Estimates, from a fitted model

# ML-estimated thermal conductivity [W/m·K]; ML-estimated average atomic volume [Å³]; ML-estimated bulk modulus [GPa]
ZnSiN₂Yb₀.₀₁₄Ho₀.₀₀₆O₀.₀₃: 13.3, 10.6, 200
SrH₄SeO₆: 1.07, 11.5, 36
AgRbBr₂: 0.51, 31, 20
Ti₃Sb₄Pd₃: 3.45, 18.9, 120
Fe₅Lu₃O₁₂: 5.8, 11.6, 160
Ce₃Sc₂FeS₁₀: 1.37, 22, 74
Pb₄Ga₃: 14.1, 26, 43
FHf2: 15.9, 16.9, 130